K2HfCl8 [C2/m]
functional: ML-r2SCAN+rVV10
electron effective mass m*: 4.2 m_e

interface between platinum(111) and lead tungstate (001)
functional: ML-r2SCAN+rVV10 with HSE06 band edges
n-SBH: 2.17 eV

Au₂Se₃ [Pnnm]
functional: ML-r2SCAN+rVV10
estimated bandgap energy: 0.09 eV

ZnAlSbTe [Pmc21]
functional: ML-r2SCAN
optical dielectric constant calculated with r2SCAN: 9.0